* NaTmO2 (I41/amd): ML-r2SCAN r2SCAN electronic dielectric constant 3.4